Rough figures, taken from calculations and perturbed at random.

Question: For an indium dopant on a gallium site next to a beryllium dopant on a gallium site in wurtzite gallium nitride (P6_3mc), what is the pair binding energy (isolated defects minus complex) for neutral defects in approximate HSE06 hybrid DFT? Answer: -0.03 eV.
We report the approximate HSE06 hybrid DFT pair binding energy (isolated defects minus complex) for neutral defects for Y on Zr's site next to a vacancy of O in monoclinic ZrO2 (P21/c) as 3.78 eV.
With exchange and correlation described by approximate HSE06 hybrid DFT, the pair binding energy (isolated defects minus complex) for neutral defects for C on O's site next to Sn on Ga's site in β-Ga2O3 (C2/m) is 1.29 eV.
For Na on Sr's site next to a vacancy of O in tetragonal SrTiO3 (I4/mcm) (remark: sensitive to the host's soft mode; the perfect host can distort, which the reference lacks), we find the approximate HSE06 hybrid DFT pair binding energy (isolated defects minus complex) for neutral defects to be about 2.4 eV.
In this work, the pair binding energy (isolated defects minus complex) for neutral defects for Si on As's site next to Si on As's site in cubic BAs (F-43m) at the approximate HSE06 hybrid DFT level is 0.4 eV.
